Neural-network predictions for possibly hypothetical materials:

ML-r2SCAN+rVV10 run on VB(111) covered by Ga(010) (remark: this method failed a lab check) finished: work of separation = 2.8 J/m²
ML-r2SCAN+rVV10 run on Ga-terminated Ti2GaC(0001) covered by La(111) (remark: this method failed a lab check) finished: work of separation = 2.7 J/m²